# Machine-learning estimates for known or invented materials

compound & space group & functional & low-frequency dielectric constant \\
\hline
MgZnF4 & I-4m2, #119 & ML-DFT-r2SCAN & 5.79 \\
Y2Mn2Ge5O15 & I4/mcm, #140 & ML-r²SCAN+U, with HSE06's ε∞ & 12.6 \\
MgCr2O4 & Fd-3m, #227 & ML-r²SCAN+rVV10 and HSE06 & 8.5 \\
Cs2Ge4O7 & P-3m1 & ML-DFT-r2SCAN & 7.7 \\
Tl2MgSnS4 & I-42m, #121 & ML-r²SCAN+rVV10 & 25.0 \\
LiLuF4 & I41/a, #88 & ML-DFT-r2SCAN & 7.7 \\
CuSO4·H2O & P-1 & ML-r²SCAN and HSE06 & 6.17 \\
SmSb2TiNbO9 & P21, #4 & ML-HSEsol & 32.9 \\
Ba2Ca(BO3)2 & R3, #146 & ML-DFT-r2SCAN & 11.5 \\
SrY2S4 & Ima2, #46 & ML-r²SCAN and r²SCAN+rVV10 & 15.7 \\
RbNa4Te2As3S2 & Cm, #8 & ML-DFT-r2SCAN & 11.7 \\
Mg3SiO & C2/c, #15 & ML-DFT-r2SCAN & 24.1 \\
InNpO3 & R-3 & ML-r²SCANh & 17.0 \\
Ba2SiTe4 & I41/a & ML-HSE06+D3 & 13.4 \\
Na2TiS3 & R-3, #148 & ML-DFT-HSE06 & 25.3 \\
Bi3InS6 & Cmc21, #36 & ML-r²SCAN and r²SCAN+rVV10 & 64.4 \\
LaInN6O18 & P21/c, #14 & ML-r²SCAN and r²SCAN+rVV10 & 5.85 \\
Be3Al3Si4N3O11 & Pn-3m, #224 & ML-DFT-r2SCAN & 6.8 \\
ScSb3Te6 & R-3m & ML-DFT-r2SCAN & 62.0 \\
FrCs2P & P-4m2 & ML-r²SCAN and r²SCAN+rVV10 & 14.5 \\
SbLiO(SO3)2 & Fdd2, #43 & ML-r²SCAN and r²SCAN+rVV10 & 10.5 \\
CsBa2TcO4F & I4/mcm & ML-DFT-r2SCAN & 13.9 \\
RhTeAt & R3m, #160 & ML-HSE06+D3 & 16.1 \\
TlUWO6 & Imma & ML-r²SCAN+U and HSE06 & 44.1 \\